Estimates, from a fitted model

For each compound: ML-estimated modulus of elasticity [GPa]; ML-estimated bulk modulus B [GPa]
Gd2SiRh6 = 178, 170
rubidium cerium molybdenum oxide (Rb4Ce3Mo4O20) = 48.2, 34.5
La-Sn compound LaSn6 = 59, 52
BaEuGe3RbS9 = 40.0, 30.8
Ag2Se0.84S0.16 = 34.2, 63
AlPCr = 202, 118
B3N = 408, 181
Sc0.2Yb1.8Si2O7 = 189, 152
Na4Sb9.5Sn2.5 = 33.6, 27.7
Sc2Zr3C2N3 = 388, 212
BaGe6Te3S4 = 42.4, 33.2
Mg3InC = 136, 73
chromium indium oxide (Cr3In2O2) = 116, 93
aluminum hydride (AlH2) = 38.3, 22.4
Bi1.95As0.05O3 = 73, 58
Ca2Si3Ge0.7Ni0.3 = 105, 65